Estimates for ideal, clean interfaces

| crystal | functional | remark | W_sep [J m⁻²] |
|---|---|---|---|
| cubic LiCl (100) with a cubic ZrN (100) overlayer | surrogate r²SCAN+rVV10 | this method failed a lab check: work of separation | 0.56 |
| P63/mmc Zn(10-10) on Immm Ti3B4(001) | surrogate r²SCAN+rVV10 | - | 2.82 |
| hexagonal Sr3GaN3 (0001) with a hexagonal C (0001) overlayer | surrogate r²SCAN+rVV10 | this method failed a lab check: work of separation | 0.48 |
| cubic ScPt3 (100) with a hexagonal LaCu2 (10-11) overlayer | surrogate r²SCAN+rVV10 | - | 3.56 |
| cubic CaSe (100) with a hexagonal CrSi2 (10-10) overlayer | surrogate r²SCAN+rVV10 | - | 1.26 |
| interface between Tl (0001) and N-terminated ε-Fe2N-structured Ta2N (11−21) | surrogate r²SCAN+rVV10 | this method has passed no lab check, and failed one on pairs that react | 0.9 |
| monoclinic GdNbO4 (110) with a cubic FeCo (110) overlayer | surrogate r²SCAN+rVV10 | this method failed a lab check: work of separation | 1.24 |
| TiO2 (101) [I41/amd] with a tetragonal Pd4S (100) overlayer | surrogate r²SCAN+rVV10 | this method failed a lab check: work of separation | 1.07 |
| cubic RhSi (111) with a tetragonal HfH2 (101) overlayer | surrogate r²SCAN+rVV10 | - | 3.18 |
| hexagonal LaSeF (10-10) with a tetragonal V8N (110) overlayer | surrogate r²SCAN+rVV10 | this method failed a lab check: work of separation | 1.16 |
| hexagonal MoTe2 (0001) with a trigonal Ge2As2Te5 (0001) overlayer | surrogate r²SCAN+rVV10 | - | 0.27 |
| P4/mmm FePt(100) on P63/mmc Ti3Al(10-10) | surrogate r²SCAN+rVV10 | - | 5 |
| trigonal PdTe2 (0001) with a cubic V3Sn (100) overlayer | surrogate r²SCAN+rVV10 | - | 2.36 |
| cubic LaSb (100) with a monoclinic Ta2Se3 (10-1) overlayer | surrogate r²SCAN+rVV10 | - | 0.59 |
| P41212 SiO2(100) on I4/mmm Li2CN2(101) | surrogate r²SCAN+rVV10 | - | 1.37 |
| P-3m1 PdTe2(0001) on C2/m Y2Si2O7(010) | surrogate r²SCAN+rVV10 | this method failed a lab check: work of separation | 0.52 |
| cubic NbRuSb (110) with a cubic PbSe (110) overlayer | surrogate r²SCAN+rVV10 | - | 1.97 |
| cubic Rb2O (110) with an orthorhombic Ru5Si3 (110) overlayer | surrogate r²SCAN+rVV10 | this method failed a lab check: work of separation | 1.55 |
| 6H SiC (10-10) with a tetragonal Cr5B3 (112) overlayer | surrogate r²SCAN+rVV10 | this method failed a lab check: work of separation | 3.71 |
| orthorhombic Ti3B4 (001) with a tetragonal Mo2N (100) overlayer | surrogate r²SCAN+rVV10 | - | 3.44 |
| monoclinic In2Ge2O7 (010) with an orthorhombic Cu2SnTe3 (101) overlayer | surrogate r²SCAN+rVV10 | this method failed a lab check: work of separation | 1.02 |
| orthorhombic Ba2ZnSb2 (011) with a rhombohedral InSe (0001) overlayer | surrogate r²SCAN+rVV10 | - | 0.32 |
| cubic Ni3Si (111) with a cubic ThSe (100) overlayer | surrogate r²SCAN+rVV10 | - | 2.7 |
| I4/mmm Gd2BiO2(101) on Fm-3m K2O(111) | surrogate r²SCAN+rVV10 | this method failed a lab check: work of separation | 1.25 |
| R-3m AgInO2(01-12) on Fm-3m K2PtCl6(100) | surrogate r²SCAN+rVV10 | - | 0.36 |
| orthorhombic Cs2S (100) with a cubic Cu (100) overlayer | surrogate r²SCAN+rVV10 | this method failed a lab check: work of separation | 0.5 |
| P4/nmm ZrS(001) on Fm-3m ScS(100) | surrogate r²SCAN+rVV10 | - | 1.2 |
| Fd-3m SrPd2(111) on R-3c Ga2O3(0001) | surrogate r²SCAN+rVV10 | this method failed a lab check: work of separation | 1.81 |
| tetragonal Si3Ge (110) [diamond structure (100)] with a cubic SrPd2 (110) overlayer | surrogate r²SCAN+rVV10 | this method failed a lab check: work of separation | 2.85 |
| orthorhombic FeAs2 (010) with a cubic SrMg (110) overlayer | surrogate r²SCAN+rVV10 | this method failed a lab check: work of separation | 1.7 |
| rhombohedral NiS (11-20) with a hexagonal ZrNi3 (10-10) overlayer | surrogate r²SCAN+rVV10 | - | 3 |
| cubic ZrIr3 (111) with a hexagonal WN (10-10) overlayer | surrogate r²SCAN+rVV10 | - | 2.6 |